# Machine-learning estimates for possibly hypothetical materials

At the ML-r2SCAN+rVV10 and r2SCAN level, SnAg2BaSe3S in P1 shows a largest thin-film piezoelectric coefficient e31,f of 0.232 C/m2.

At the ML-DFT (r2SCAN) level, YbGeTaO6 in P4_2nm shows a largest thin-film piezoelectric coefficient e31,f of 0.95 C/m2.